# Machine-learning estimates for known or invented materials (not simulated directly)

| formula | space group | method | result |
|---|---|---|---|
| monoclinic intermetallic Ba3PtZn2 | C2/c, monoclinic | ML-r²SCAN | intraband plasma frequency 2.09 eV |
| tetragonal intermetallic LaZrPt | I4mm, tetragonal | ML-r²SCAN | intraband plasma frequency 4.13 eV |
| orthorhombic La3PdN (lanthanum palladium nitride) | Cmmm, orthorhombic | ML-r²SCAN | intraband plasma frequency 2.79 eV |
| trigonal Ca6InAgSnPt3 | P321, trigonal | ML-r²SCAN | intraband plasma frequency 2.99 eV |
| tetragonal intermetallic Ca2Cu4NiPt | P4/m, tetragonal | ML-r²SCAN | intraband plasma frequency 3.75 eV |
| cubic Mn4AuO8 (manganese gold oxide) | F-43m, cubic | ML-r²SCAN | intraband plasma frequency 1.92 eV |
| Li3GaCu5Pt6 | C2221 | ML-r²SCAN | intraband plasma frequency 4.68 eV |
| cubic AgNi2S4 (silver nickel sulfide) | Fd-3m, cubic | ML-r²SCAN | intraband plasma frequency 2.52 eV |
| Ra3Al8V4Co3 | P4mm | ML-r²SCAN | intraband plasma frequency 1.93 eV |
| tetragonal intermetallic Mn4CuPt | P4/mmm, tetragonal | ML-r²SCAN | intraband plasma frequency 3.89 eV |
| MgCoCu3Rh5N2 | P4/mmm | ML-r²SCAN | intraband plasma frequency 3.42 eV |
| tetragonal intermetallic AgTaPd2 | P4/mmm, tetragonal | ML-r²SCAN | intraband plasma frequency 6.00 eV |
| monoclinic KV5Te8 (potassium vanadium telluride) | C2/m, monoclinic | ML-r2SCAN+rVV10, from the Fermi surface | average Drude plasma frequency 0.85 eV |
| triclinic Fe4O5Pd2 | P-1, triclinic | ML-r²SCAN | intraband plasma frequency 2.00 eV |
| trigonal intermetallic Co3Ni6Pd4Rh2 | P-3m1, trigonal | ML-r²SCAN | intraband plasma frequency 5.48 eV |
| hexagonal intermetallic Ni2Cu3In | P6/mmm, hexagonal | ML-r²SCAN | intraband plasma frequency 5.10 eV |
| orthorhombic Ni8Pt2P (nickel platinum phosphide) | Immm, orthorhombic | ML-r²SCAN | intraband plasma frequency 3.68 eV |
| CaAu2P4 | Fddd | ML-r2SCAN, from the Fermi surface | average Drude plasma frequency 0.98 eV |
| tetragonal ordered Hf0.5Zr1.5Ni | P4mm, tetragonal | ML-r2SCAN, from the Fermi surface | average Drude plasma frequency 3.83 eV |
| orthorhombic intermetallic Ni5IrZn6 | Cmmm, orthorhombic | ML-r²SCAN | intraband plasma frequency 5.02 eV |
| rhombohedral intermetallic SrCu2Be | R-3m, rhombohedral | ML-r²SCAN | intraband plasma frequency 5.70 eV |
| trigonal intermetallic Sc6MnZn3In | P-3m1, trigonal | ML-r²SCAN | intraband plasma frequency 2.57 eV |
| monoclinic intermetallic Sm4MgAl4Zn3 | Pm, monoclinic | ML-r²SCAN | intraband plasma frequency 2.39 eV |
| rhombohedral Sr2Y6Co4Ge3As | R3m, rhombohedral | ML-r2SCAN+rVV10 | intraband plasma frequency 1.65 eV |
| monoclinic CrAsSe4 | P2/m, monoclinic | ML-r2SCAN+rVV10 | intraband plasma frequency 2.25 eV |
| Cs4Na14LiTl6 | P-4m2 | ML-r²SCAN | intraband plasma frequency 2.17 eV |
| orthorhombic intermetallic La2Pt3Ba5 | Ibam, orthorhombic | ML-r²SCAN | intraband plasma frequency 1.62 eV |
| monoclinic Sc2Cr2C3 (scandium chromium carbide) | C2/m, monoclinic | ML-r²SCAN | intraband plasma frequency 2.23 eV |
| trigonal intermetallic La3MgCo8 | P-3m1, trigonal | ML-r²SCAN | intraband plasma frequency 2.30 eV |
| hexagonal Hf3C2Sb | P63/mmc, hexagonal | ML-r²SCAN | intraband plasma frequency 5.06 eV |
| Ta4V2Ge3C3 | Pm | ML-r²SCAN | intraband plasma frequency 3.89 eV |
| trigonal intermetallic Y2CuIn3 | P3m1, trigonal | ML-r²SCAN | intraband plasma frequency 2.07 eV |